Throughout this document, values are a machine-learned model's estimates of what the named functional would produce, not calculations or measurements. Some random noise has been added.

Evaluating the relaxed film-substrate work of separation for a film of Ni(111) on AlF3(11-20) with boron at a coverage of 0.57 ML at the interface (remark: this method failed a lab check: a work of adhesion's change between two substrates) with ML-estimated r2SCAN+rVV10 gives 0.22 J/m2.
ML-estimated r2SCAN meta-GGA work of separation (relaxed, with the impurity staying on whichever surface gives the lower energy) for Pd(111) on La2O3(0001) with 1.3e15 atoms/cm² of nitrogen between them (remark: not checked against measurements): 0.11 J/m2.
For the C–O complex (C_P–O_i) in zinc-blende InP, ML-estimated HSE06 hybrid DFT gives the binding energy (positive if they attract) (between neutral defects) as 0.4 eV.
For the RuAl(110)/YAlO3(100) stack with fluorine at 9.2 atoms per nm² between the layers (remark: this method failed a lab check: a work of adhesion's change between two substrates), ML-estimated r2SCAN+rVV10 gives the work of separation (relaxed separated slabs minus the joined interface, per unit area, with the impurity on its preferred side) as 1.4 J/m2.
If you need the binding energy of the complex (> 0 is attractive) for neutral defects for an O–Fe defect pair (O_Se–Fe_i) in zincblende ZnSe, ML-estimated HSE06 hybrid DFT gives 0.9 eV.
Density functional theory with ML-estimated HSE06 hybrid DFT puts the binding energy (positive if they attract) (between neutral defects) for a Cl–Pt defect pair (Cl_Ge–Pt_Ge) in α-germanium at 1.0 eV.
Q: What is the ML-estimated r2SCAN meta-GGA dopant segregation energy (best interface site relative to the semiconductor interior, negative if the interface is preferred) for the chromium interstitial at the interface between V3Rh (relaxed from COD 1538188) and SiGe(001) (remark: an idealized interface)? A: about -3.9 eV.
For the Os(0001)/B-ended NbB2(0001) junction incorporating carbon impurities at 3.4e14 cm⁻² (remark: not checked against measurements), the work of separation (relaxed separated slabs minus the joined interface, per unit area, with the impurity on its preferred side) at the ML-estimated r2SCAN meta-GGA level of theory is 2.7 J/m2.
Result for the nitrogen interstitial attached to a vacancy with two N on neighbouring lattice sites in Si-I, ML-estimated HSE06 hybrid DFT level, interstitial detachment energy (cost of moving the added interstitial far from the cluster, all species neutral): 3.4 eV.
For the Au(111)/NbN(001) interface with fluorine at a coverage of 0.19 ML (remark: this method has passed no lab check, and failed one on pairs that react), we find the ML-estimated r2SCAN+rVV10 work of separation (relaxed separated slabs minus the joined interface, per unit area, with the impurity on its preferred side) to be about 0.9 J/m2.
[ML-estimated r2SCAN meta-GGA] The segregation energy per atom (most stable interface position minus a position inside the semiconductor) for the Sc/SiGe(110) heterointerface hosting substitutional sulfur (remark: an idealized interface) is about -4.1 eV.
The value we adopt for the ML-estimated HSE06 hybrid DFT total vacancy-dopant binding energy of the vacancy-dopant cluster S4V in diamond cubic Si (Fd-3m) (remark: all defects neutral) is about 10.65 eV.
ML-estimated r2SCAN meta-GGA | the Ti(0001)/ZnF2(100) interface with 2.7 atoms of sulfur per square nanometre (remark: not checked against measurements) | work of separation (relaxed, with the impurity staying on whichever surface gives the lower energy) | 2.6 J/m2
Property: relaxed separation work (lower of the values for leaving the impurity on the film or on the substrate); system: the Au(111)-on-TiO2-ended SrTiO3(001) interface carrying hydrogen impurities at 2.2e14 cm⁻² (remark: this method failed a lab check: a work of adhesion's change between two substrates); ML-estimated r2SCAN+rVV10 value: about 0.7 J/m2.
What does ML-estimated r2SCAN meta-GGA give for the relaxed separation work of NiSi2(110) coated with Bi(0001), with 4.9 atoms of fluorine per square nanometre at the boundary (remark: not checked against measurements)? 0.0 J/m2.
The ML-estimated r2SCAN meta-GGA relaxed work of separation (cost per unit area of detaching the film, with the impurity on the more favourable face) for the Ru(0001)/Ga-ended Ti2GaC(0001) interface with an amount of sulfur equivalent to 2/3 ML (remark: not checked against measurements) is 0.90 J/m2.
Property: association energy (energy released on pairing, with all species neutral); system: an extra fluorine atom on the monolayer adjacent to one tellurium atom in place of a host Se atom in monolayer MoSe2; ML-estimated HSE06 hybrid DFT value: 1.2 eV.
